Machine-learning estimates for possibly hypothetical materials (not simulated directly).

With ML-r2SCAN, we obtain for the W3Al(111) surface (P4_2/n) a work function φ of 4.42 eV.
Calculations on Bi6Zn2O (P2_1/c) with ML-r2SCAN+rVV10 yield a predicted E_g of 0.00 eV.
With ML-r2SCAN+rVV10, we obtain for the Nb2ZrSe3(10-12) surface (P-3m1) a surface energy per unit area of 0.69 J/m2.
With ML-r2SCAN, we obtain for Nb14WFe (P4/mmm) a free-carrier plasma frequency of 6.04 eV.
With ML-HSE06, we obtain for CsAgPt3Se4 (P6/mmm) a predicted E_g of 1.49 eV.
Calculations on PbGeTc10Re2Sn4S12 (P-1) with ML-r2SCAN yield a K_0 of 86 GPa.
With ML-r2SCAN+rVV10 with HSE06 band edges, we obtain for the Zn(0001)–C(001) (diamond type) interface an n-SBH of 4.34 eV.
Calculations on ZrPt2Au (I4/mmm) with ML-r2SCAN yield a G of 82 GPa.
With ML-r2SCAN, we obtain for LiGa(SeO4)2 (C2/m) a CBM effective mass of 0.51 m₀.
Calculations on a Ta3Ti electrode on a-Al2O3, interfacial oxygen 2 nm⁻² with ML-r2SCAN (remark: a learned potential made the glass) yield a rigid work of separation of 2.97 J/m2.
With ML-r2SCANh, we obtain for Ge23N32Te (R-3m) an E_f of 0.01 eV atom⁻¹.
With ML-r2SCAN, we obtain for the (001) surface of EuSiAs2 (I-42d) (from the bulk band edges) an ionization potential (IP) of 4.12 eV.
With ML-r2SCAN, we obtain for the Mg5CuZn4(201) surface (P4/mmm) a work function φ of 3.87 eV.
Calculations on amorphous Si65Ca35 oxide with ML-r2SCAN (remark: a learned potential made the glass) yield an ε(0) of 7.09.
Calculations on amorphous Zr68Si22Mg10 oxide with ML-r2SCAN with HSE06's shift (remark: a learned potential made the glass; this method failed a lab check) yield a predicted Tauc gap of 5.32 eV.
Calculations on the FePdP2(21-30) surface (P6_3/mmc) with an ML model of the study of adsorption in HSE06 (starting from r2SCAN's structures) yield an E_ad of O using HSE06 of 0.15 eV.
Calculations on a neutral vacant Ag site in Ag2In2TeSe3 (C2) (μ_Ag at the Ag-rich limit) with ML-r2SCAN yield a formation energy of 0.60 eV.
With ML-r2SCAN+U, we obtain for AcAlMoO6 (P312) a predicted E_g of 2.53 eV.
With ML-r2SCAN+rVV10, we obtain for Cs3YSn2Bi2S8 (P2_1) an effective hole mass of 1.06 m₀.
With ML-r2SCAN+rVV10 with HSE06 band edges, we obtain for the Rh(001)–scheelite-type LiYF4(112) interface an n-SBH of 4.52 eV.
Calculations on SnNb6Te8 (P-3) with ML-r2SCAN yield a K_0 of 72 GPa.
With ML-r2SCAN+U+rVV10 and HSE06, we obtain for VNiIrCl9 (R-3m) a high-frequency dielectric constant ε_∞ of 4.20.
Calculations on a Ca3Nb electrode on a-HfO2 with ML-r2SCAN (remark: a learned potential made the glass; this method failed a lab check) yield a WF_eff of 3.24 eV.
With ML-r2SCAN, we obtain for Mg2Ag5Al3 (C2/m) a free-carrier plasma frequency of 6.03 eV.
With ML-r2SCAN, we obtain for K6TlIn3Si4O16 (C2/c) (temp. 300 K) a κ_lat without phonon-isotope scattering of 1.07 W m-1 K-1.
With ML-HSE06, we obtain for Rb2Y2Sc4P2Se13 (Cc) a high-frequency dielectric constant ε_∞ of 6.16.
With ML-r2SCAN+rVV10 with HSE06 band edges, we obtain for a C atom occupying an As lattice site in Ga4SbAs3 (P-43m) (remark: further charges may be stable) a (0/1−) level relative to the valence band maximum of 0.04 eV.
With ML-r2SCAN+rVV10, we obtain for amorphous AlHfOx (Al:Hf = 53:47) (remark: a learned potential made the glass) a modulus of elasticity in tension of 156 GPa.
Calculations on RbMnTc2O8 (P-3) with ML-r2SCAN yield a G of 15.8 GPa.
Calculations on CaTa2Zn2 (C2/m) with ML-r2SCAN yield a free-carrier plasma frequency of 3.28 eV.
With ML-r2SCAN+rVV10, we obtain for a (01-12)-oriented surface of barium hexafluoropalladate (BaPdF6) (R-3) an ionization potential (IP) of 8.78 eV.
Calculations on the Ba2CoO4(112) surface (I4/mmm) with ML-r2SCAN yield a surface energy per unit area of 0.67 J/m2.